ML estimates

P-4m2 Ga2AsP(001) [zincblende (100)] on R-3m Bi2Te2Se(0001)
functional: ML-r²SCAN+rVV10 with HSE06 band edges
conduction offset (film less substrate): 2.35 eV

rock-salt NaI(110)/hexagonal BN(0001) interface
functional: ML-r²SCAN+rVV10 with HSE06 band edges
conduction offset (film less substrate): -0.29 eV

tetragonal PbTiO₃(210)/tetragonal Sm₂O₂Te(102) interface
functional: ML-r²SCAN+rVV10 with HSE06 band edges
remark: 4f levels left out
conduction offset (film less substrate): -0.74 eV

cubic BaF₂(111)/cubic CsPbCl₃(100) interface, lattice match 2
functional: ML-r²SCAN+rVV10 with HSE06 band edges
conduction offset (film less substrate): 2.99 eV

rhombohedral LaAlO₃(011̄2)/hexagonal MoTe₂(0001) interface
functional: ML-r²SCAN+rVV10 with HSE06 band edges
conduction offset (film less substrate): 3.10 eV

orthorhombic BiInO₃(010)/cubic Si(110) interface, lattice match 2
functional: ML-r²SCAN+rVV10 with HSE06 band edges
conduction offset (film less substrate): 0.72 eV

Fd-3m C(111) on Pmc21 InGaN2(010) [wurtzite (10-10)]
functional: ML-r²SCAN+rVV10 with HSE06 band edges
conduction offset (film less substrate): 3.96 eV

Pmc21 AlGaN2(010) [wurtzite (10-10)] on C2/c ZnSiO3(110)
functional: ML-r²SCAN+rVV10 with HSE06 band edges
conduction offset (film less substrate): 0.26 eV